formula & symmetry & functional & ferromagnetic stabilization energy relative to the lowest competing magnetic order [meV per magnetic atom] \\
\hline
Hf$_{2}$Zr$_{3}$Cr$_{9}$Sb$_{9}$P$_{2}$ & P3m1, No. 156 & ML-r²SCAN+rVV10 & -108 \\
Cu$_{3}$NiO$_{4}$ & Fm-3m, No. 225 & ML-r2SCAN & -78 \\
ZnCo$_{3}$Ti$_{4}$O$_{12}$ & R3, No. 146 & ML-r²SCAN+U & -2 \\
V2ZnB6 & Fddd & ML-r2SCAN & -9 \\